Estimated by a model fitted to DFT

estimated r2SCAN+rVV10 predicts that ThTe(110) covered by Pd(110) has a separation work of 4.4 J m⁻².
estimated r2SCAN+rVV10 predicts that CsS(011) covered by HoHg(110) (remark: this method failed a lab check: work of separation) has a separation work of 1.2 J m⁻².
estimated r2SCAN+rVV10 predicts that Cd(0001) on Ta-ended Ta2B(001) (CuAl2 structure) (remark: this method has passed no lab check, and failed one on pairs that react) has an ideal work of separation (W_sep) of 2.6 J m⁻².
estimated r2SCAN+rVV10 gives BaAl2O4(0001) covered by Mo(110) (remark: this method failed a lab check: work of separation) a separation work of 1.8 J m⁻².